Machine-learning estimates, not calculations

α-gallium(III) nitride, substitutional strontium impurity at the gallium site next to the fluorine interstitial (Sr_Ga–F_i); ML-estimated HSE06; binding energy (positive if they attract) (Sr_Ga(+1) + F_i(+1) → Sr_Ga–F_i(+2)) 0.75 eV
wurtzite zinc(II) oxide, substitutional cadmium impurity at the zinc site next to a substitutional silicon impurity at the zinc site (Cd_Zn–Si_Zn); ML-predicted HSE06; binding energy (positive if they attract) (between neutral defects) 0.16 eV
HfZrO4 (Pc), B on Hf's site next to Ca on Hf's site, an ordered alloy; ML-predicted HSE06; binding energy (positive if they attract) (B_Hf(-3) + Ca_Hf(-2) → B_Hf–Ca_Hf(-5)) -0.49 eV
zinc-blende GaP (F-43m), Ti on Ga's site next to interstitial H; estimated HSE06; binding energy (positive if they attract) (Fermi level at mid-gap) 0.71 eV
ZB indium(III) phosphide, substitutional titanium impurity at the indium site next to a missing phosphorus atom (Ti_In–v_P); ML-estimated HSE06; binding energy (positive if they attract) (between neutral defects) 0.67 eV
α-quartz GeO2 (P3121), Zn on Ge's site next to interstitial Ni; surrogate HSE06; binding energy (positive if they attract) (Zn_Ge(-2) + Ni_i(+1) → Zn_Ge–Ni_i(-1)) 2.45 eV
carbon (C) (Fd-3m, no. 227), substitutional beryllium next to the copper interstitial (Be_C–Cu_i); ML-predicted HSE06; binding energy (positive if they attract) (Be_C(0) + Cu_i(+1) → Be_C–Cu_i(+1)) 2.66 eV
baddeleyite (zirconium oxide), substitutional lithium impurity at the zirconium site next to a substitutional magnesium impurity at the zirconium site (Li_Zr–Mg_Zr); ML-estimated HSE06; binding energy (positive if they attract) (Li_Zr(-3) + Mg_Zr(-2) → Li_Zr–Mg_Zr(-5)) -0.88 eV